Surrogate-model predictions

P6/mmm NbB2 (0001) grown on 6H SiC (0001)A was studied in surrogate r2SCAN+rVV10 (remark: this method failed a lab check: work of separation), where its work of separation W_sep equals 5.16 J m⁻².
Within surrogate r2SCAN+rVV10, I4/mmm ZrH2 (112) grown on P63/mmc CuS (0001) is found to have a work of separation W_sep of 2.5 J m⁻².
P42/mnm RuO2 (100) grown on R-3m PdCoO2 (01-12) was studied in surrogate r2SCAN+rVV10, where its work of separation W_sep equals 1.24 J m⁻².
Within surrogate r2SCAN+rVV10, P41212 SiO2(100) on R-3m LiCoO2(0001) is found to have a work of separation W_sep of 1.42 J m⁻².
Pnma Nb2C (100) grown on Fm-3m PbS (100) was studied in surrogate r2SCAN+rVV10 (remark: this method failed a lab check: work of separation), where its work of separation W_sep equals 2.3 J m⁻².
P-6m2 LiPd(10-10) on P63/mmc MoSe2(0001) was studied in surrogate r2SCAN+rVV10 (remark: this method failed a lab check: work of separation), where its work of separation W_sep equals 1.28 J m⁻².
Pm-3m LuMg (111) grown on R3c LiTaO3 (11-20) was studied in surrogate r2SCAN+rVV10 (remark: this method failed a lab check: work of separation), where its work of separation W_sep equals 1.96 J m⁻².
Fd-3m Ge (111) grown on I4/mmm Ba2HfS4 (001) was studied in surrogate r2SCAN+rVV10, where its work of separation W_sep equals 0.77 J m⁻².
WO2 (100) (tugarinovite type) with a Bi (0001) overlayer was studied in surrogate r2SCAN+rVV10 (remark: this method has passed no lab check, and failed one on pairs that react), where its work of separation W_sep equals 0.67 J m⁻².
Pnma PdSi (101) grown on Pnma PdGe (101) was studied in surrogate r2SCAN+rVV10, where its work of separation W_sep equals 3.07 J m⁻².
Within surrogate r2SCAN+rVV10, Pm-3m ErMg (111) grown on Pnma Ca2Sn (100) (remark: this method failed a lab check: work of separation) is found to have a work of separation W_sep of 1.47 J m⁻².
F-43m TaRuSb(110) on Ama2 Sr2SnS4(100) was studied in surrogate r2SCAN+rVV10, where its work of separation W_sep equals 1.53 J m⁻².
Within surrogate r2SCAN+rVV10, P63/mmc AlTi4N3(0001) on P21 Te2O5(001) (remark: this method failed a lab check: work of separation) is found to have a work of separation W_sep of 3.98 J m⁻².
Within surrogate r2SCAN+rVV10, P4/nmm ZrSiSe (001) grown on Pnma Ba3GeO (010) (remark: this method failed a lab check: work of separation) is found to have a work of separation W_sep of 0.8 J m⁻².
I4/mmm Bi2O2Se(101) on Pnma GeS(100) was studied in surrogate r2SCAN+rVV10, where its work of separation W_sep equals 0.38 J m⁻².
Within surrogate r2SCAN+rVV10, Fm-3m CoSi2(110) on P63mc Ru7B3(11-20) is found to have a work of separation W_sep of 4.62 J m⁻².
Within surrogate r2SCAN+rVV10, Pm-3n V3Sb (110) grown on C2/m BaBiO3 (010) (remark: this method failed a lab check: work of separation) is found to have a work of separation W_sep of 4.33 J m⁻².
Within surrogate r2SCAN+rVV10, Pm-3m Ni3Si (110) grown on Pm-3n V3Sn (100) is found to have a work of separation W_sep of 4.76 J m⁻².
Within surrogate r2SCAN+rVV10, Pm-3m Cu3Au (110) grown on P21/c MoO2 (10-1) is found to have a work of separation W_sep of 1.26 J m⁻².
Pm-3m LaAlO3 (100) grown on Fm-3m MgSe (100) was studied in surrogate r2SCAN+rVV10, where its work of separation W_sep equals 1.12 J m⁻².
Within surrogate r2SCAN+rVV10, Fd-3m LaMg2 (111) grown on I-42d AgInSe2 (103) (remark: this method failed a lab check: work of separation) is found to have a work of separation W_sep of 2.31 J m⁻².
Pm-3m SmRh (110) grown on R-3m PtCoO2 (0001) was studied in surrogate r2SCAN+rVV10, where its work of separation W_sep equals 5.12 J m⁻².
P63/mcm Y5Si3 (10-10) grown on I4/mmm MoSi2 (101) was studied in surrogate r2SCAN+rVV10, where its work of separation W_sep equals 3.41 J m⁻².
Pnma CaSnO3(001) on Fm-3m Li2S(110) was studied in surrogate r2SCAN+rVV10, where its work of separation W_sep equals 1.35 J m⁻².
Within surrogate r2SCAN+rVV10, Pm-3m HfIr3(111) on P4/mmm MnGa(001) is found to have a work of separation W_sep of 4.7 J m⁻².
Within surrogate r2SCAN+rVV10, I41md NbP (103) grown on P63/mmc Mg (0001) is found to have a work of separation W_sep of 1.85 J m⁻².
Within surrogate r2SCAN+rVV10, P21/c MoO2 (100) grown on P-6m2 MoC (11-20) is found to have a work of separation W_sep of 2.98 J m⁻².
Pm-3m Pd3Sn (111) grown on P63/mmc Nb2AlC (0001) was studied in surrogate r2SCAN+rVV10, where its work of separation W_sep equals 4.24 J m⁻².
MoO3 (100) (molybdite type) with a Pd (001) overlayer was studied in surrogate r2SCAN+rVV10 (remark: this method failed a lab check: a work of adhesion's change between two substrates), where its work of separation W_sep equals 0.98 J m⁻².
Within surrogate r2SCAN+rVV10, LiCl (001) (rock salt type) with an Ag (001) overlayer (remark: this method failed a lab check: a work of adhesion's change between two substrates) is found to have a work of separation W_sep of 0.38 J m⁻².
Within surrogate r2SCAN+rVV10, I4/mcm CuAl2 (101) grown on P-3m1 CaI2 (0001) (remark: this method failed a lab check: work of separation) is found to have a work of separation W_sep of 0.2 J m⁻².
Within surrogate r2SCAN+rVV10, P63/mmc PtSn (10-10) grown on I-42d AgAlS2 (110) (remark: this method failed a lab check: work of separation) is found to have a work of separation W_sep of 0.75 J m⁻².